crystal & symmetry & system & functional & remark & result \\
\hline
interface of In0.1875Al0.125Ga0.6875As with ZnxMg1−xS (x = 0.875) (substrate: GaAs0.3125P0.6875(001)) & - & - & ML-HSE06 with spin–orbit coupling & this method failed a lab check & conduction band offset (Zn0.875Mg0.125S relative to In0.1875Al0.125Ga0.6875As) 0.21 eV \\
Zn3BeTe4 & I-42m & In substituting for Zn (In(Zn)) & ML-r2SCAN+rVV10 with HSE06 band edges & further charges may be stable & acceptor ionization energy (-/0) 1.96 eV \\